Estimated by a model fitted to DFT

Task: estimate the surrogate HSE06 result for a single Cl interstitial in the first coordination shell of F on the C sublattice in 4H-SiC.
Answer: binding energy, neutral complex from neutral partners 4.06 eV

Q: What does surrogate HSE06 give for Ti at a site normally held by Ga and the I_As substitutional defect side by side in CuAu-I ordered InGaAs2 (P-4m2) (an ordered alloy) (remark: shallow levels aren't counted)?
A: The +3/+1 level relative to the VBM is 0.4 eV.

Task: estimate the estimated r2SCAN result for La on the Ga site paired with a Ga vacancy [-1] in zinc-blende GaSb.
Answer: rate-limiting migration barrier 2.06 eV

Task: estimate the ML-HSE06 result for substitutional Al on the Mg sublattice paired with interstitial K in MgO (Fm-3m) (remark: shallow levels aren't counted).
Answer: ε(+2/0) above the valence band maximum 6.35 eV

Task: estimate the ML-predicted HSE06 result for the F_O-Ge_Si pair in orthorhombic Si2N2O (remark: shallow levels aren't counted).
Answer: transition level above valence band (+1/-1) 3.21 eV

Task: estimate the ML-predicted HSE06 result for an extra, interstitial chlorine atom beside an Au_Si substitution in diamond cubic Si (Fd-3m).
Answer: pair binding energy (Au_Si(+1) + Cl_i(+1) → Au_Si–Cl_i(+2)) 0.67 eV

Task: estimate the estimated HSE06 result for Sn on W's site next to a vacancy of W in 2H-WSe2.
Answer: binding energy for Sn_W(0) + v_W(0) → Sn_W–v_W(0) 0.87 eV

Task: estimate the ML-HSE06 result for N on the As sublattice with the F_As substitutional defect as its nearest neighbour in cubic BAs (F-43m).
Answer: binding energy evaluated at the valence band's top 0.52 eV